Estimates, from a fitted model

For each compound: ML-estimated formation energy [eV/atom]; ML-estimated thermal conductivity κ [W/mK]; ML-estimated Debye temperature θ_D [K]; ML-estimated isotropic shear modulus [gigapascals]
cubic YNbCo4 (space group Fd-3m) is -0.23 14.2 365 65
Rb2FeCl4 is -1.85 0.97 194 9.5
Ce5As2Cl3Se9 is -1.73 0.84 220 23.9
K2NaLuCl6 is -2.42 1.17 212 11.0
trigonal Eu2H3Br (space group P-3m1) is -1.17 3.15 253 23.8